Machine-learning estimates, not calculations

tetragonal AgInS2 (101) on top of tetragonal CdSnAs2 (110) was studied in surrogate r²SCAN+rVV10, where its work of separation equals 0.48 J/m².
orthorhombic LaRh (010) on top of cubic Ag2O (110) was studied in surrogate r²SCAN+rVV10 (remark: this method failed a lab check: work of separation), where its work of separation equals 3.15 J/m².
P-3m1 SiTe2(10-10) on Fm-3m NbN(100) was studied in surrogate r²SCAN+rVV10, where its work of separation equals 1.14 J/m².
orthorhombic Ni2Si (100) on top of tetragonal ZrO2 (001) was studied in surrogate r²SCAN+rVV10 (remark: this method failed a lab check: work of separation), where its work of separation equals 1.67 J/m².
Within surrogate r²SCAN+rVV10, orthorhombic MoO3 (100) on top of orthorhombic YF3 (010) is found to have a work of separation of 0.22 J/m².
Within surrogate r²SCAN+rVV10, orthorhombic CaTiO3 (010) on top of cubic KMgF3 (100) is found to have a work of separation of 1.85 J/m².
rhombohedral Pt3Te4 (0001) on top of cubic ScAl3 (111) was studied in surrogate r²SCAN+rVV10, where its work of separation equals 1.08 J/m².
tetragonal Mo3B2 (100) on top of tetragonal FePt (101) was studied in surrogate r²SCAN+rVV10, where its work of separation equals 4.18 J/m².
Within surrogate r²SCAN+rVV10, tetragonal ZrO2 (001) on top of monoclinic InTaO4 (110) is found to have a work of separation of 1.48 J/m².
Within surrogate r²SCAN+rVV10, tetragonal MnPt (110) on top of orthorhombic IrSi (010) is found to have a work of separation of 3.57 J/m².
tetragonal MoO2 (001) on top of cubic ErMg (100) was studied in surrogate r²SCAN+rVV10, where its work of separation equals 3.93 J/m².
I-42d SiO2(100) on Pnma Ca2Ge(001) was studied in surrogate r²SCAN+rVV10, where its work of separation equals 2.96 J/m².
cubic TaN (100) on top of orthorhombic BaAg2 (011) was studied in surrogate r²SCAN+rVV10, where its work of separation equals 1.08 J/m².
Within surrogate r²SCAN+rVV10, cubic V3Ge (110) on top of hexagonal YCu5 (11-21) is found to have a work of separation of 3.55 J/m².
Within surrogate r²SCAN+rVV10, Im-3m Nb(111) on Pm-3m ZrIr3(110) is found to have a work of separation of 6.4 J/m².
cubic Na (111) on top of hexagonal Mn5Ge3 (10-10) was studied in surrogate r²SCAN+rVV10, where its work of separation equals 1.19 J/m².
Within surrogate r²SCAN+rVV10, hexagonal Ti (0001) on top of rhombohedral CaPtF6 (11-20) (remark: this method failed a lab check: work of separation) is found to have a work of separation of 6.76 J/m².
Within surrogate r²SCAN+rVV10, a Ga (010)/MoB (112) (α-MoB type) stack (remark: this method has passed no lab check, and failed one on pairs that react) is found to have a work of separation of 2.63 J/m².
orthorhombic CaNb2O4 (010) on top of monoclinic HfZrO4 (10-2) [ferroelectric hafnia (210)] was studied in surrogate r²SCAN+rVV10, where its work of separation equals 1.76 J/m².
an Au (111)/LaScO3 (100) (orthorhombic perovskite type) stack was studied in surrogate r²SCAN+rVV10 (remark: this method failed a lab check: a work of adhesion's change between two substrates), where its work of separation equals 0.93 J/m².
a Pt (111)/C (001) (diamond structure) stack was studied in surrogate r²SCAN+rVV10 (remark: this method failed its lab check), where its work of separation equals 4.13 J/m².
Within surrogate r²SCAN+rVV10, cubic Ag (111) on top of orthorhombic HfSi (210) is found to have a work of separation of 2.16 J/m².
Within surrogate r²SCAN+rVV10, hexagonal TiSe (10-10) on top of hexagonal Co (10-11) is found to have a work of separation of 2.83 J/m².
Within surrogate r²SCAN+rVV10, tetragonal Mo2B (001) on top of tetragonal MoSi2 (110) is found to have a work of separation of 4.77 J/m².
Within surrogate r²SCAN+rVV10, I4/mmm Hf3Te2(001) on Pm-3m ZrIr3(100) is found to have a work of separation of 1.75 J/m².
Sn(100) on CaTiO3(001) (orthorhombic perovskite structure) was studied in surrogate r²SCAN+rVV10 (remark: this method failed a lab check: a work of adhesion's change between two substrates), where its work of separation equals 0.55 J/m².
Within surrogate r²SCAN+rVV10, orthorhombic Pt2Ge3 (100) on top of orthorhombic CaCl2 (010) (remark: this method failed a lab check: work of separation) is found to have a work of separation of 0.56 J/m².
hexagonal ZrTe (10-10) on top of tetragonal Ta2B (101) was studied in surrogate r²SCAN+rVV10, where its work of separation equals 2 J/m².
rhombohedral PtCoO2 (01-12) on top of monoclinic CuAl (11-2) was studied in surrogate r²SCAN+rVV10, where its work of separation equals 2.62 J/m².
Cmcm HfGe2(010) on C2/c Ta2O5(110) was studied in surrogate r²SCAN+rVV10 (remark: this method failed a lab check: work of separation), where its work of separation equals 1.67 J/m².
Within surrogate r²SCAN+rVV10, Pnma TlAgTe(001) on R-3m Sb2Te2Se(0001) is found to have a work of separation of 0.24 J/m².
F-43m ZnSe(110) on Pnma Ca3AsN(100) was studied in surrogate r²SCAN+rVV10, where its work of separation equals 0.97 J/m².